Estimates, from a fitted model

# ML-estimated band gap [electron volts]; ML-estimated θ_D [K]; ML-estimated static dielectric constant
KYSe2, 3.27 256 10.7
Li4Te3S5, 1.68 243 17.3
Si0.8C0.2, 1.12 754 11.8
NbB3S7, 2.20 258 7.3
Sn0.9Ge0.1Se, 0.84 190 40.2
K2AsTlS4, 2.37 173 10.6
Ba0.6Sr3.4O8Ge15, 1.32 290 16.1
tetragonal La0.05Bi0.95ClO (P4/nmm), 3.27 206 46.5
tetragonal La4SbPS9 (P4_12_12), 2.38 263 15.8
Li6Rb7Ge3BS14, 3.27 227 7.8
cubic Tb0.03Tm1.97O3 (Ia-3), 5.37 388 11.6
Mg2As2O5, 4.63 404 7.0
MoS1.95Se0.05, 1.85 310 12.4
K3Sb3(BO6)2, 3.79 439 11.3
La0.26Y0.74H3, 2.34 485 19.6
Tl2SnAs2O6, 2.93 227 17.9